Properties predicted by machine learning

crystal	space group	case	functional	remark	result
hexagonal Tb(0001)/spinel ZnRh2O4(100) interface	-	-	ML-r2SCAN+rVV10	this method failed a lab check	work of separation 6.4 J/m²
Ti2Pd	P6_3/mmc, #194	(0001) slab	ML-r2SCAN	-	surface energy 1.9 J/m2
Ti3CP	Cmcm, #63	(131) slab	ML-r2SCAN	-	work function 3.7 eV
K2Cu3Se3	P6/mmm, #191	-	ML-r2SCAN+rVV10	-	formation energy -0.6 eV/atom